Estimated by a model fitted to DFT

We ran ML-estimated r²SCAN+rVV10 on hexagonal Hf$_{5}$Ge$_{3}$(10$\bar{1}$0) on tetragonal TiGa$_{3}$(112) and found that its work of interfacial separation is 3.58 J/m².
When cubic ZrB$_{12}$(111) on cubic Pd$_{13}$Te$_{3}$(111) is calculated with ML-estimated r²SCAN+rVV10, the work of interfacial separation is 3.41 J/m².
When Chevrel-phase Mo$_{3}$Te$_{4}$(10$\bar{1}$1) on tetragonal Nb$_{5}$Se$_{4}$(110) is calculated with ML-estimated r²SCAN+rVV10, the work of interfacial separation is 0.9 J/m².
We ran ML-estimated r²SCAN+rVV10 on P63/mmc PdTe(10-10) on P63/mmc Hf(10-11) and found that its work of interfacial separation is 2.92 J/m².